HfCo4In (I41/acd, #142) | ML-r2SCAN meta-GGA | imaginary part of the interband dielectric function at 5 eV 8.9